Properties predicted by machine learning for materials that may not exist:

crystal & symmetry & system & functional & result \\
\hline
trigonal NTi2Zn(10-11) slab & P-3m1, #164 & - & ML-r2SCAN & adsorption energy of H by r2SCAN -0.91 eV \\
orthorhombic Ca5Si7(011) slab & Cmcm, #63 & - & ML-RPBE & adsorption energy of C by RPBE 2.64 eV \\
rhombohedral ordered Sr2Nb7In1.5Ga10.5(11-23) slab & R3m, #160 & - & ML-RPBE & adsorption energy of O by RPBE -1.89 eV \\
orthorhombic CoFeGa(131) slab & Fmmm, #69 & - & ML-r2SCAN & adsorption energy of HCOO by r2SCAN -1.82 eV \\
monoclinic CoRh2Se4(100) slab & C2/m, #12 & - & ML-r2SCAN & adsorption energy of S by r2SCAN -0.53 eV \\
orthorhombic Hf4NZr3(110) slab & Cmc21, #36 & - & ML-RPBE & adsorption energy of H by RPBE -0.99 eV \\
monoclinic AuCu2Ga2(310) slab & C2/m, #12 & - & ML-RPBE & adsorption energy of H by RPBE 0.16 eV \\
NaCl-type zirconium monoarsenide(100) slab & - & - & ML-r2SCAN & adsorption energy of H by r2SCAN 0.34 eV \\
orthorhombic BeOsSi(010) slab & Fdd2, #43 & - & ML-r2SCAN & adsorption energy of H by r2SCAN -0.72 eV \\
orthorhombic AuBaBi2(151) slab & Cmcm, #63 & - & ML-r2SCAN & adsorption energy of O by r2SCAN 0.04 eV \\
hexagonal NScSnTi(11-20) slab & P63mc, #186 & - & ML-RPBE & adsorption energy of N by RPBE -0.88 eV \\
rhombohedral C2IrV4(0001) slab & R-3m, #166 & - & ML-BEEF-vdW, on RPBE's structures & adsorption energy of H by BEEF-vdW -0.76 eV \\
Ba2LaY21Sc6 & C2/m & (311) surface & ML-RPBE & adsorption energy of OH by RPBE -2.51 eV \\
orthorhombic MgMnNa2O4(110) slab & C2221, #20 & - & ML-RPBE & adsorption energy of H by RPBE -0.69 eV \\
orthorhombic CuGaPd7Sb2(121) slab & Pbcn, #60 & - & ML-r2SCAN & adsorption energy of OOH by r2SCAN 3.54 eV \\
trigonal C8NaTa4(10-11) slab & P-3m1, #164 & - & an ML model of the study of adsorption in HSE06+D4 (starting from r2SCAN's structures) & adsorption energy of Cl by HSE06+D4 -1.86 eV \\
tetragonal Cr5W3(001) slab & I4/mcm, #140 & - & ML-RPBE & adsorption energy of OH by RPBE -1.43 eV \\
Pb2V3O9 & P-3m1 & (02-21) surface & ML-RPBE & adsorption energy of N by RPBE 1.75 eV \\
tetragonal ordered Rb0.5Na0.5SrIr3Si3(106) slab & P4mm, #99 & - & an ML model of the study of adsorption in HSE06+D4 (starting from r2SCAN's structures) & adsorption energy of CO by HSE06+D4 -2.47 eV \\
hexagonal C2SbSc4Sn(10-13) slab & P-6m2, #187 & - & ML-r2SCAN & adsorption energy of O by r2SCAN -2.41 eV \\
orthorhombic BCuPt2(001) slab & Immm, #71 & - & ML-r2SCAN & adsorption energy of OH by r2SCAN -0.46 eV \\
ZnCdGe2N4 & I-4 & (100) surface & ML-RPBE & adsorption energy of H by RPBE -1.30 eV \\
hexagonal AgCu2Pd(11-20) slab & P63cm, #185 & - & ML-RPBE & adsorption energy of S by RPBE -0.99 eV \\
tetragonal CaNi2P2(001) slab & I4/mmm, #139 & - & ML-BEEF-vdW, on RPBE's structures & adsorption energy of N by BEEF-vdW -0.66 eV \\
trigonal AcMgO3(10-10) slab & P-3m1, #164 & - & ML-RPBE & adsorption energy of Cl by RPBE -0.56 eV \\
hexagonal titanium digermanide(10-11) slab & P6/mmm, #191 & - & ML-RPBE & adsorption energy of C by RPBE 2.76 eV \\
Ta6PtC3Sn2 & Cmcm & (001) surface & ML-RPBE & adsorption energy of H by RPBE -0.36 eV \\
hexagonal As3Pt2(10-10) slab & P63/mmc, #194 & - & ML-r2SCAN & adsorption energy of H by r2SCAN -0.24 eV \\
hexagonal CoPd3(0001) slab & P63/mmc, #194 & - & ML-RPBE & adsorption energy of OH by RPBE 0.46 eV \\
orthorhombic Co5Cu2Fe2Ir4(111) slab & Pmmn, #59 & - & ML-RPBE & adsorption energy of C by RPBE 1.66 eV \\
ZrSc4Si3 & Ima2 & (130) surface & ML-RPBE & adsorption energy of N by RPBE -2.70 eV \\
orthorhombic AgBaLaTe3(100) slab & Cmcm, #63 & - & ML-RPBE & adsorption energy of O by RPBE 0.77 eV \\